A fitted model's guesses

Formula	Space group	Method	Remark	Result
LiSm2YTe5	Fddd, #70	ML-r2SCAN meta-GGA	-	mean lattice thermal conductivity with one isotope of each element at 300 K by the Boltzmann equation in r2SCAN 1.58 W/(m K)
Ca2ZnPN	P21/m	ML-r2SCAN meta-GGA	without LO-TO splitting	highest zone-center phonon 612 cm⁻¹
ordered Ba0.5Ca0.5F2	P4/mmm, #123	ML-r2SCAN meta-GGA	-	electron effective mass 0.60 electron masses
Cu2Pd3O5	Cccm, #66	ML-r2SCAN+U	-	bulk modulus 174 GPa